Calculated results with some random noise added

Formula	Symmetry	System	Theory	Remark	Result
elemental silicon	-	pair made of substitutional Sn and substitutional Se	approximate DFT-HSE06	-	E_bind for (Se_Si-Sn_Si)^0 formed from Se_Si^0 + Sn_Si^0 (energy released on pairing) 0.3 eV
magnesium monoxide	-	pair made of a N dopant on an O site and a N dopant on an O site	approximate DFT-HSE06	-	trap level Et − Ev (−/2+) 2.49 eV
4H-carborundum	No. 186	pair made of a H interstitial and a vanadium dopant on a Si site	approximate DFT-HSE06	-	E_bind for (vanadium_Si-H_i)^- formed from vanadium_Si^0 + H_i^- (energy released on pairing) 1.07 eV
cubic calcium difluoride	-	pair made of an Y dopant on a Ca site and a La dopant on a Ca site	approximate DFT-HSE06	-	E_bind for Fermi level in the middle of the gap (energy released on pairing) -0.23 eV
aluminium nitride	-	pair made of a Zr dopant on an Al site and a B dopant on an Al site	approximate DFT-HSE06	some electrons of B_Al–Zr_Al(-2) may be the host's own	E_bind for (B_Al-Zr_Al)^2- formed from B_Al^0 + Zr_Al^- + e⁻ (energy released on pairing) 0.72 eV
ordered In0.5Ga0.5As	No. 115	migration of the Ni interstitial, ordered zinc-blende, neutral	approximate DFT-r2SCAN	-	three-dimensional migration energy 0.54 eV
BN	F-43m	S on N's site next to interstitial H	approximate DFT-HSE06	-	E_bind for neutral pair from neutral constituents (energy released on pairing) 3.62 eV
GaSb	F-43m	Mg migration by the vacancy mechanism, zinc-blende, on Ga's site, paired with a vacancy of Ga, charge -4	approximate DFT-r2SCAN	The guest and the vacancy have formal charges of one sign, so they may repel, and be kept together only by the definition; In r2SCAN a form with the empty site further from the guest, or the host further rearranged, lies up to 0.1 eV below the lowest compact form; The r2SCAN search in 128 sites also met a path whose top is at only about 1.6 eV	three-dimensional migration energy 1.8 eV
lanthanum aluminium oxide	No. 167	migration of the S interstitial, rhombohedral, +2 charge state	approximate DFT-r2SCAN	-	ΔEm ([1 2 -1] direction) 1.74 eV
indium monophosphide	-	pair made of an In vacancy and a Si dopant on an In site	approximate DFT-HSE06	Si_In–v_In(+1) can rearrange into a lower defect; the host may rearrange around Si_In–v_In(+1); Si_In–v_In can rearrange into a lower defect; v_In(0) can rearrange into a lower defect; the host may rearrange around v_In(0); v_In can rearrange into a lower defect	E_bind for (Si_In-V_In)^+ formed from Si_In^+ + V_In^0 (energy released on pairing) -0.27 eV
monoclinic HfO2	P21/c	C on O's site next to Mg on Hf's site	approximate DFT-HSE06	-	trap depth Ec − Et (4−/2−) 1.51 eV
cubic yttrium sesquioxide	-	pair made of a H interstitial and a F dopant on an O site	approximate DFT-HSE06	-	trap depth Ec − Et (−/0) 0.31 eV
α-tin(II) oxide	No. 129	pair made of an In dopant on a Sn site and an In dopant on a Sn site	approximate DFT-HSE06	-	E_bind for Fermi level at the conduction band minimum (energy released on pairing) -0.27 eV
gold	-	migration of the N interstitial	approximate DFT-r2SCAN	-	three-dimensional migration energy 0.85 eV
tetragonal strontium titanium trioxide	-	pair made of a Sr vacancy and a La dopant on a Sr site	approximate DFT-HSE06	sensitive to the host's soft mode; the perfect host can distort, which the reference lacks	E_bind for (La_Sr-V_Sr)^- formed from La_Sr^+ + V_Sr^2- (energy released on pairing) -0.36 eV
C	Fd-3m	As on C's site next to P on C's site	approximate DFT-HSE06	As_C–P_C(0) has rearranged away from the named sites; the host may rearrange around As_C–P_C(0)	E_bind for neutral pair from neutral constituents (energy released on pairing) 1.67 eV
cubic scandium sesquioxide	No. 206	pair made of a Zr dopant on a Sc site and a N dopant on an O site	approximate DFT-HSE06	N_O–Zr_Sc(+5) has rearranged away from the named sites; N_O–Zr_Sc(+5) may not be converged	trap level Et − Ev (3+/5+) 1.41 eV
gallium monoarsenide	-	pair made of a Ga-on-As antisite and a C dopant on an As site	approximate DFT-HSE06	-	E_bind for neutral pair from neutral constituents (energy released on pairing) 0.73 eV
zinc blende ZnS	No. 216	pair made of a Zn vacancy and a Cl dopant on a S site	approximate DFT-HSE06	the host may rearrange around Cl_S–v_Zn(+1)	trap level Et − Ev (−/+) 0.22 eV
m-zirconium(IV) oxide	-	pair made of a Si dopant on a Zr site and a Cl dopant on an O site	approximate DFT-HSE06	-	E_bind for neutral pair from neutral constituents (energy released on pairing) 1.23 eV
gallium mononitride	-	pair made of a S dopant on a N site and a Li dopant on a Ga site	approximate DFT-HSE06	-	E_bind for (Li_Ga-S_N)^+ formed from Li_Ga^0 + S_N^+ (energy released on pairing) 1.17 eV
HfZrO4	Pc	C on O's site next to La on Hf's site, an ordered alloy	approximate DFT-HSE06	-	E_bind for neutral pair from neutral constituents (energy released on pairing) 2.99 eV
alpha-aluminum(III) oxide	-	N dopant on an O site	approximate DFT-HSE06	-	trap level Et − Ev (−/0) 3.18 eV
beta-trisilicon tetranitride	-	pair made of a P dopant on a Si site and a B dopant on a Si site	approximate DFT-HSE06	some electrons of B_Si–P_Si(-4) may be the host's own; B_Si–P_Si(-4) may not be converged; some electrons of P_Si(-3) may be the host's own	E_bind for (B_Si-P_Si)^4- formed from B_Si^- + P_Si^3- (energy released on pairing) -1.12 eV